Estimates for ideal, clean interfaces

Ir(001) coating on SrMoO4(112) (scheelite structure) | ML-estimated r2SCAN+rVV10 (remark: this method failed a lab check: a work of adhesion's change between two substrates) | ideal work of separation (W_sep) 1 J m⁻²
Cr5B3(101) [I4/mcm]/K2PtS2(011) [Immm] | ML-estimated r2SCAN+rVV10 (remark: this method failed a lab check: work of separation) | separation work 1.4 J m⁻²